Estimated by a model fitted to DFT

* hexagonal La2O3, complex of Cd substituting for La and F at an O site: estimated HSE06 binding energy with the Fermi level at the conduction band's bottom 0.22 eV
* cubic In2O3, nearest-neighbour pair of S substituting for O and Fe at an interstitial site: ML-predicted HSE06 charge-conserving binding energy for S_O(+6) + Fe_i(+2) → S_O–Fe_i(+8) -2.79 eV
* wurtzite ZnO, Al at a site normally held by Zn in the first coordination shell of interstitial Li: ML-predicted HSE06 binding energy of the neutral pair -0.59 eV
* zinc-blende CdTe (F-43m), Mn on Cd's site next to interstitial vanadium (V, which isn't a vacancy): surrogate DFT-HSE06 binding energy of the complex (positive means attraction) for (Mn_Cd-vanadium_i)• from Mn_Cd× + vanadium_i• 0.51 eV
* CuAu-I ordered InGaAs2, Hf occupying one Ga site with substitutional N on the As site as its nearest neighbour, an ordered alloy: ML-HSE06 (remark: shallow levels aren't counted) transition level for 0/-1 relative to the VBM 0.6 eV
* zinc-blende GaAs (F-43m), W at a site normally held by Ga in the first coordination shell of a single Mg atom replacing Ga: ML-HSE06 binding energy when E_F lies at mid-gap 0.35 eV
* monoclinic HfO2, complex of substitutional Lu on the Hf site and one K atom in place of a host Hf atom at nearest-neighbour separation: ML-HSE06 binding energy with the Fermi level at the host's own trapped hole's level 0.38 eV
* SiC (P63mc), In migration by the interstitial mechanism, 4H, charge +3: ML-estimated HSE06 diffusion barrier 2.32 eV